Machine-learning estimates, not calculations

NbN(10-12) (P-6m2)/AuSn$_4$(010) (Ccce) junction by ML-estimated r2SCAN+rVV10 => work of separation 2.81 J/m²
PrHg(111) (Pm-3m)/ScSe(100) (Fm-3m) junction by ML-estimated r2SCAN+rVV10 => work of separation 1.13 J/m²
TaNi$_3$(010) (Pmmn)/Ni$_3$Sn$_4$(001) (C2/m) junction by ML-estimated r2SCAN+rVV10 => work of separation 3.34 J/m²
MoP(10-10) (P-6m2)/GeTe(100) (Fm-3m) junction by ML-estimated r2SCAN+rVV10 (remark: this method failed a lab check: work of separation) => work of separation 1.09 J/m²